Estimates, from a fitted model

# ML-estimated Vickers hardness [GPa]; ML-estimated bulk modulus [gigapascals]; ML-estimated atomic volume [Å³]; ML-estimated Young's modulus [GPa]
Sc7Cu10 intermetallic: 3.67 100 16.05 106
Ta3Ni4 intermetallic: 7.4 210 13.79 228
CuSn2 intermetallic: 3.11 72 21.2 81
TiBeSi (titanium beryllium silicide) (space group Pnma): 11.8 140 12.65 272
Nb9.02Co3.98 intermetallic: 8.8 200 15.65 184
Ta4Fe3B7 (tantalum iron boride): 25.5 300 9.90 468
CeTbDyHoYNi5: 3.25 71 20.3 71
Sb2.2P1.8: 2.17 41 24.6 67
Ge3Mg3Sm2: 4.52 66 22.0 115
Zr2IrBPd5: 6.6 200 14.82 192
Tb3Li intermetallic: 0.79 32 29.8 38.5
NaCaP (sodium calcium phosphide): 3.41 44 23.4 73
Co0.38Pt0.62 (space group Fm-3m): 2.07 240 13.72 238
Ni0.7Au0.3 intermetallic: 2.29 180 12.80 160
TbAgP (terbium silver phosphide): 3.80 90 20.2 127
Mn0.798V1.862Rh5B2 (manganese vanadium rhodium boride) (space group P4/mbm): 7.8 240 12.25 254
Ni3Pb4 intermetallic: 2.35 77 19.90 80
Na2Pr6Mn2S3O9: 4.79 90 16.36 123
HfB1.94Ga0.06 (space group P6/mmm): 19.1 250 10.03 522
Mn5GeAl2: 7.0 110 13.51 180
CuC: 7.5 100 11.73 132
ScGe3 (scandium germanide): 2.53 90 18.03 131
Cd2SiIr5B2: 9.4 240 13.24 229
Fe1.84Co0.16O3 (iron cobalt oxide): 8.4 200 10.08 203
PmLi intermetallic: 0.56 24 28.4 27.7
Ba2CH6: 2.14 27 14.55 34.7
Li3Se2 (lithium selenide): 1.44 35 18.25 50
ScSiPt3: 6.9 180 15.63 204
Mg8Cu5 intermetallic: 4.70 65 17.47 83
Ti7O8 (titanium oxide) (space group P-1): 10.6 200 10.51 243
CeFe2Si2 (cerium iron silicide): 7.9 110 16.06 177
GdB4Os (space group Pbam): 17.8 230 10.47 363